Estimates for ideal, clean interfaces

{"formula": "Fe(110) coating on TiO2-terminated cubic perovskite-structured BaTiO3(001)", "xc": "surrogate r2SCAN+rVV10", "remark": "this method failed a lab check: a work of adhesion's change between two substrates", "work of separation [J/m²]": 2.1}
{"formula": "hexagonal Tc(10-10) covered by orthorhombic TaB(010)", "xc": "surrogate r2SCAN+rVV10", "work of separation [J/m²]": 5.61}
{"formula": "orthorhombic Cu2GeTe3(010) covered by cubic Cs(100)", "xc": "surrogate r2SCAN+rVV10", "work of separation [J/m²]": 1.36}
{"formula": "hexagonal Hf(0001) covered by tetragonal W2B(001)", "xc": "surrogate r2SCAN+rVV10", "work of separation [J/m²]": 5.33}